Estimates, from a fitted model

For each compound: ML-estimated room-temperature thermal conductivity [W/(m K)]; ML-estimated bulk modulus B [gigapascals]; ML-estimated point of fusion [K]
BaCu2SnSe3.8S0.2 | 0.66, 44, 1113
Ca2HfO4 | 4.15, 130, 2586
AgCaFS | 1.66, 69, 1413
Sr3SmPt2O9 | 1.92, 140, 2018
DyHgRbTe3 | 0.56, 23, 1165
BiV | 7.2, 64, 1311
FeSiTe3 | 1.88, 33, 987
As4CaGeZn3 | 1.56, 58, 1292